Estimates, from a fitted model

Table. ML-estimated C_33 [GPa].
ReAl$_{2}$ = 380
La$_{2}$C$_{2}$S$_{5}$ = 80
As$_{0.3}$GaNb$_{0.7}$O$_{4}$ = 230
LiLu$_{3}$Cl$_{10}$ = 45
Zr3.77In0.23 = 140
CaCrO$_{2}$ = 220
ScSi$_{2}$Ru$_{2}$ = 290
YAu3Ge7 = 150
Ti$_{1.28}$Al$_{0.72}$ = 200
Ta$_{3}$S$_{4}$ = 220
Tl$_{0.95}$Hg$_{0.05}$ = 54
Pd(HO)$_{2}$ = 90
ReGe$_{2}$ = 380
EuF$_{4}$Na = 120
Ca$_{3}$Ga$_{7}$Au$_{2}$ = 120
Cd3Co2O6 = 250
TiGeRu = 280
Mg$_{0.022}$Ca$_{0.007}$Hf$_{0.029}$Al$_{0.942}$N = 340
Nb$_{0.4905}$Tb$_{0.4905}$B$_{2}$ = 410
ZrC6 = 260
Ga$_{2}$SiNb$_{5}$ = 290